Estimated by a model fitted to DFT

ML-predicted r2SCAN+rVV10 predicts that YZn (110) [Pm$\bar{3}$m] on an InF$_{3}$ (0001) [R$\bar{3}$c] substrate (remark: this method failed a lab check: work of separation) has an ideal work of separation (W$_{sep}$) of 2.35 J/m2.
ML-predicted r2SCAN+rVV10 gives the Pt (111)/bismite-structured Bi$_{2}$O$_{3}$ (010) interface (remark: this method failed a lab check: a work of adhesion's change between two substrates) a separation work of 0.97 J/m2.
ML-predicted r2SCAN+rVV10 gives Cr$_{3}$C (001) [Pnma] on a ZrNi$_{3}$ (10$\bar{1}$1) [P6$_{3}$/mmc] substrate an ideal work of separation (W$_{sep}$) of 5.38 J/m2.
ML-predicted r2SCAN+rVV10 gives MoP (10$\bar{1}$1) [P$\bar{6}$m2] on a TiAlN$_{2}$ (110) [P4/mmm] [rock salt (100)] substrate an ideal work of separation (W$_{sep}$) of 2.17 J/m2.
ML-predicted r2SCAN+rVV10 predicts that Pa (110) [I4/mmm] on an YbHg (111) [Pm$\bar{3}$m] substrate has an ideal work of separation (W$_{sep}$) of 2.33 J/m2.
ML-predicted r2SCAN+rVV10 gives NbTe$_{2}$ (20$\bar{1}$) [C2/m] on a PtSe$_{2}$ (0001) [P$\bar{3}$m1] substrate an ideal work of separation (W$_{sep}$) of 0.4 J/m2.
ML-predicted r2SCAN+rVV10 gives TaGe$_{2}$ (0001) [P6$_{2}$22] on a CaCd$_{2}$P$_{2}$ (0001) [P$\bar{3}$m1] substrate (remark: this method failed a lab check: work of separation) an ideal work of separation (W$_{sep}$) of 1.33 J/m2.
ML-predicted r2SCAN+rVV10 predicts that the In (101)/lithiophosphate-structured Li$_{3}$PO$_{4}$ (010) interface (remark: this method failed a lab check: a work of adhesion's change between two substrates) has a separation work of 0.35 J/m2.
ML-predicted r2SCAN+rVV10 predicts that Cmcm YGe3(010) on Pnma BaH2(100) (remark: this method failed a lab check: work of separation) has an ideal work of separation (W$_{sep}$) of 1.4 J/m2.
ML-predicted r2SCAN+rVV10 predicts that TaN (100) [Fm$\bar{3}$m] on a Cr (111) [Im$\bar{3}$m] substrate has an ideal work of separation (W$_{sep}$) of 2.67 J/m2.
ML-predicted r2SCAN+rVV10 predicts that P63/mmc Ti2AlC(0001) on R-3c LaCuO3(01-12) has an ideal work of separation (W$_{sep}$) of 8.73 J/m2.
ML-predicted r2SCAN+rVV10 predicts that Ga$_{2}$Se$_{3}$ (010) [Cc] on a NaO (10$\bar{1}$0) [P$\bar{6}$2m] substrate has an ideal work of separation (W$_{sep}$) of 1.06 J/m2.